Formula	Space group	Theory	Work function [eV]
La₂NiCuGe₂ (11-20)	P-6m2	ML-r2SCAN	3.45